Machine-learning estimates, not calculations

{"compound": "Bi (0001) deposited on AlF3 (01−12)", "method": "ML-r²SCAN+rVV10", "remark": "this method failed a lab check: a work of adhesion's change between two substrates", "ideal work of separation [J m⁻²]": 0.18}
{"compound": "film of Pa-3 PdAs2 (110) on R-3m TlBiS2 (10-14)", "method": "ML-r²SCAN+rVV10", "remark": "this method failed a lab check: work of separation", "ideal work of separation [J m⁻²]": 0.76}
{"compound": "film of I4/mmm Sr4As2O (001) on C2/m HgCdO2 (11-1)", "method": "ML-r²SCAN+rVV10", "ideal work of separation [J m⁻²]": 1.25}
{"compound": "Fm-3m Ni(100) on Pnma BiCuS2(001)", "method": "ML-r²SCAN+rVV10", "remark": "this method failed a lab check: work of separation", "ideal work of separation [J m⁻²]": 2.48}
{"compound": "film of Pm-3m HfIr3 (111) on P63/mmc La (0001)", "method": "ML-r²SCAN+rVV10", "ideal work of separation [J m⁻²]": 3.77}
{"compound": "film of Fm-3m LuS (100) on Pm-3m Ti3AlN (100)", "method": "ML-r²SCAN+rVV10", "ideal work of separation [J m⁻²]": 1.55}
{"compound": "I4/mcm Ta2Si(101) on Pm-3m SrHg(100)", "method": "ML-r²SCAN+rVV10", "ideal work of separation [J m⁻²]": 2.12}
{"compound": "film of Pm-3m BaMoO3 (100) on Im-3m Ta (110)", "method": "ML-r²SCAN+rVV10", "ideal work of separation [J m⁻²]": 3.56}